Estimates, from a fitted model

The room-temperature ML-estimated highest Raman-active frequency of Ti₀.₅₉Fe₁.₄₁O₃ is 748 cm-1.
The room-temperature ML-estimated E_g of Al3CuTe5 is 2.01 eV.
The room-temperature ML-estimated E_g of Al₀.₀₃₉₆In₀.₂₉₀₄La₂S₅Sb is 2.18 eV.
The room-temperature ML-estimated E_g of NaIn₆BiTe₂Se₉ is 1.10 eV.
The room-temperature ML-estimated formation enthalpy of TbBrO is -3.28 eV/at..
The room-temperature ML-estimated room-temperature thermal conductivity of CsPb2I5 (I4/mcm) is 0.364 W/(m K).
The room-temperature ML-estimated highest Raman-active frequency of Ca₁₁Si₂As₁₀ is 411 cm-1.
The room-temperature ML-estimated formation enthalpy of Na₃Ga₁₃ is -0.22 eV/at..
The room-temperature ML-estimated E_g of NNb₂O₅Sc is 2.43 eV.
The room-temperature ML-estimated high-frequency permittivity of Y₁₀Nb₃BiO₂₄ is 4.4.
The room-temperature ML-estimated polycrystalline shear modulus of YMo₂ is 52 GPa.
The room-temperature ML-estimated unit-cell parameter a of CuCo₂S₃ [F-43m, #216] is 4.897 Å.